ML-r2SCAN meta-GGA predicts that monoclinic Sc4Al3Ge3Ir6Rh4 [Cm] has a plasma frequency of 3.38 eV.
ML-r2SCAN meta-GGA predicts that orthorhombic V5MoGeSi [Pmm2] has a plasma frequency of 2.85 eV.
ML-r2SCAN meta-GGA gives tetragonal intermetallic Mg3NiRh3 [I-4m2] a plasma frequency of 4.06 eV.
ML-r2SCAN meta-GGA gives trigonal Y2Hg9Ge4F24 [P-3] a plasma frequency of 3.37 eV.